Please note that all values here are machine-learned estimates of the indicated method's results, not actual calculations or measurements. Some random noise has been added.

For the nearest-neighbour pair of the F adatom and a single O atom replacing Mo in single-layer MoTe2, the ML-predicted DFT-HSE06 pair binding strength (energy by which the neutral pair lies below its separate neutral constituents) is 0.78 eV.
For the Ir(111)/YF3(111) (β-YF3 structure) junction incorporating F at a coverage of 1/4 ML (remark: this method failed a lab check: a work of adhesion's change between two substrates), we find the ML-predicted r2SCAN+rVV10 work of separation to be 1.1 J m⁻².
Within ML-predicted DFT-HSE06, the binding energy (positive if they attract) (between neutral defects) for Al on Ge's site next to Li on Ge's site in diamond-cubic Ge (Fd-3m) comes to about 0.7 eV.
Going by ML-predicted DFT-HSE06, the complex binding energy for neutral defects (isolated defects minus complex) for the Zr-Pt pair (Zr_i–Pt_i) in 3C-silicon carbide (F-43m) should be 3.0 eV.
In ML-predicted r2SCAN+rVV10, the relaxed work of separation associated with the Cu(111)-on-Al2O3(0001) (corundum structure) interface carrying Cl at an areal density of 11.5 nm^-2 (remark: this method failed a lab check: a work of adhesion's change between two substrates) is 0.5 J m⁻².
The ML-predicted DFT-r2SCAN segregation energy (minimum dopant energy over interface sites minus its energy within the semiconductor) for one N atom in place of a host Si atom at an interface site in the Yb3Ge5 (AlB2 type with ordered vacancies)/Si(111) stack (remark: an idealized interface) is -1.2 eV.
